# Values estimated by a neural network for known or invented materials

1. Pd$_8$Si$_2$P [C2/m, no. 12]: ML-r2SCAN incompressibility 172 GPa
2. ZrRhCu$_2$ [I4/mmm, no. 139]: ML-r2SCAN incompressibility 173 GPa